The numbers that follow are not calculations or measurements: all are machine-learned estimates of what the specified method would give. Some random noise has been added.

Our surrogate r2SCAN estimate of the segregation energy (negative when the best interface site is more stable than a site inside the semiconductor) for Ta on SiGe(110) with a single Cr interstitial at the interface (remark: an idealized interface) is -3.0 eV.
The surrogate r2SCAN result for the best-site segregation energy of Te occupying one Si site at the interface of SiGe(110) with an overlayer of HfN (rock salt) (remark: an idealized interface) is about -2.80 eV.
When Bi(0001) on LaScO3(010) (orthorhombic perovskite structure) with an amount of B equivalent to 2.14 ML where the two meet (remark: this method failed a lab check: a work of adhesion's change between two substrates) is treated with surrogate r2SCAN+rVV10, the relaxed work of adhesion is 0.7 J/m2.
Density functional theory with surrogate r2SCAN puts the interfacial segregation energy for the Mo interstitial in the interfacial region of NiSi2/Si(110) (remark: an idealized interface) at -2.49 eV.
The surrogate HSE06 neutral-interstitial binding energy for the defect in Si made by adding the Zn interstitial to the vacancy-centred Ge3V cluster is 4.96 eV.
Note on the dopant-decorated vacancy Ge2Al2V in Si (Fd-3m) (remark: all defects neutral): total binding energy with surrogate HSE06 is 3.4 eV.
Result for amorphous Sc2O3 on Si3Ge(001) with the P_Si substitutional defect at the interface (remark: an idealized interface; a learned potential made the glass), surrogate r2SCAN level, segregation energy per atom (most stable interface position minus a position inside the semiconductor): -0.8 eV.
Surrogate HSE06 predicts the association energy (energy released on pairing, with all species neutral) for a complex of the N-on-Si substitution and the Nb interstitial at nearest-neighbour separation in Si to be about 1.93 eV.
Property: interstitial trapping energy; system: the Al_i defect attached to a vacancy decorated with two S on adjacent substitutional sites in Ge (remark: all defects neutral); surrogate HSE06 value: about 4.2 eV.
The surrogate r2SCAN+rVV10 film-substrate work of separation (including relaxation, with the impurity remaining on the surface where it is more stable) for a layer of Tl(0001) on a substrate of Ti-ended 211 MAX-type Ti2AlC(0001) with N at 0.71 monolayer coverage sandwiched between them (remark: this method has passed no lab check, and failed one on pairs that react) is 1.02 J/m².
We consider a substitutional C atom located at the Si3Ge(001)/amorphous Ga2O3 boundary (remark: an idealized interface; a learned potential made the glass), for which the surrogate r2SCAN segregation energy (minimum dopant energy over interface sites minus its energy within the semiconductor) is about -0.9 eV.
The surrogate r2SCAN value of the segregation energy for As on a host lattice site in the interfacial region of Ti2Pd3 (relaxed from COD 1522188)/Si(001) (remark: an idealized interface) is -0.59 eV.
The total neutral-cluster binding energy for a single Te2BV defect in Si, according to surrogate HSE06, is 6.83 eV.
